Estimates, from a fitted model

Each compound, then its ML-estimated total thermal conductivity [W/mK]
Al$_{0.7}$C$_{0.3}$O | 14.0
Cs13Hg3I19 | 0.360
monoclinic NiTe$_{3}$P (C2/m) | 2.96
KLiIrS3 | 2.16
Ca0.8Sn0.2S (Fm-3m) | 2.14
tetragonal Nd$_{1.3}$Gd$_{0.7}$Si$_{2}$O$_{7}$ (P4$_{1}$) | 1.51
Ni$_{4}$MnGe | 16.9
CoSe3 | 3.33
GdVH$_{5}$CO$_{7}$ | 1.73
Na$_{3}$Sr$_{2}$GdBi$_{2}$O$_{8}$ | 0.99
monoclinic K$_{2}$Cd$_{5}$H$_{8}$Cl$_{8}$O$_{6}$ (P2$_{1}$/c) | 1.08
SrAg$_{2}$SnSe$_{4}$ | 0.494
Tm$_{2}$Ni$_{2}$O$_{5}$ | 3.65
Ti$_{1.007}$S$_{1.96}$O$_{0.04}$ | 5.1
K$_{3}$FeBiAs$_{3}$ | 0.98
EuFe$_{2}$As$_{1.75}$P$_{0.25}$ | 2.81
orthorhombic PbMnO$_{3}$ (Pnma) | 2.19
Gd$_{4}$Se$_{3}$O$_{7}$ | 2.49
H$_{2}$ZrTeO$_{6}$ | 4.03
Ba3Dy2S5Cl2 | 1.16
LiYCl4 | 1.43
Gd$_{2}$Sb$_{2}$PbS$_{4}$O$_{3}$ | 1.08
Ge$_{0.8}$Sn$_{0.2}$S | 0.96
In$_{2}$NiO$_{4}$ | 7.1